Surrogate-model predictions

Crystal & Method & Remark & Work of separation per unit area [J/m²] \\
\hline
hexagonal NbSi2 (10-10)/fcc Al (100) junction & ML-predicted r²SCAN+rVV10 & - & 2.59 \\
cubic TaN (100)/B27-TiB (001) junction & ML-predicted r²SCAN+rVV10 & - & 5.5 \\
cubic PbTe (100)/orthorhombic AlTaO4 (010) junction & ML-predicted r²SCAN+rVV10 & - & 0.79 \\
rutile IrO2 (101)/cubic CuBr (100) junction & ML-predicted r²SCAN+rVV10 & this method failed a lab check: work of separation & 0.81 \\
tetragonal Bi2OS2 (001)/SiC (110) (F-43m) junction & ML-predicted r²SCAN+rVV10 & - & 1.32 \\
tetragonal HfH2 (101)/tetragonal TiAl (101) junction & ML-predicted r²SCAN+rVV10 & - & 2.97 \\
Fm-3m Ag(100) on Pmmn Cu3Al(100) & ML-predicted r²SCAN+rVV10 & - & 2.42 \\
I41/amd WB(001) on P42/mnm CoF2(101) & ML-predicted r²SCAN+rVV10 & this method failed a lab check: work of separation & 1.25 \\
body-centered tetragonal In (001)/antifluorite Mg2Si (110) junction & ML-predicted r²SCAN+rVV10 & this method failed a lab check: work of separation & 1.04 \\
hexagonal MoC (10-10)/monoclinic BiScO3 (010) junction & ML-predicted r²SCAN+rVV10 & this method failed a lab check: work of separation & 1.72 \\
Pnma IrSi(011) on Fm-3m SrO(100) & ML-predicted r²SCAN+rVV10 & this method failed a lab check: work of separation & 1.76 \\
cubic YPd3 (100)/hcp Os (0001) junction & ML-predicted r²SCAN+rVV10 & - & 3.95 \\
rutile IrO2 (110)/cubic CdTe (110) junction & ML-predicted r²SCAN+rVV10 & this method failed a lab check: work of separation & 1.41 \\
Pbcn FeAl3Si2(100) on I4/mmm La2O2Te(103) & ML-predicted r²SCAN+rVV10 & this method failed a lab check: work of separation & 1.09 \\
rhombohedral Ni3Se2 (10-11)/bcc W (110) junction & ML-predicted r²SCAN+rVV10 & - & 2.78 \\
Pm-3n Nb3Pt(111) on P63/mmc Ho(0001) & ML-predicted r²SCAN+rVV10 & - & 3.78 \\
bcc V (110)/trigonal Ta2C (0001) junction & ML-predicted r²SCAN+rVV10 & - & 5.6 \\
tetragonal CuAu (001)/rhombohedral AlF3 (11-20) junction & ML-predicted r²SCAN+rVV10 & this method failed a lab check: work of separation & 0.5 \\
bcc Ta (110)/tetragonal PrSF (001) junction & ML-predicted r²SCAN+rVV10 & this method failed a lab check: work of separation & 2.27 \\
monoclinic Ti8Se3 (001)/bcc Na (110) junction & ML-predicted r²SCAN+rVV10 & - & 0.97 \\
trigonal CaZn2As2 (0001)/cubic HfO2 (110) junction & ML-predicted r²SCAN+rVV10 & - & 1.24 \\
tetragonal MnPd (110)/cubic CaTe (100) junction & ML-predicted r²SCAN+rVV10 & this method failed a lab check: work of separation & 1.09 \\
trigonal BaMg2Sb2 (0001)/α-Cr2O3 (0001) junction & ML-predicted r²SCAN+rVV10 & - & 2.58 \\
orthorhombic CaAg (001)/TiSi2 (111) (Fddd) junction & ML-predicted r²SCAN+rVV10 & - & 1.91 \\